Mn5Rh6Ge (space group Immm), (101) surface by ML-DFT-r2SCAN → vacuum work function 4.2 eV
titanium copper oxide (Ti3CuO) (space group Cmcm, No. 63), (010) face by ML-DFT-r2SCAN → vacuum work function 3.7 eV
Cr-Fe-Rh-Al compound CrFeRhAl (space group F-43m, No. 216), (110) face by ML-DFT-r2SCAN → vacuum work function 4.7 eV
Hf4FeCu (space group P4/m), (100) surface by ML-DFT-r2SCAN → vacuum work function 3.6 eV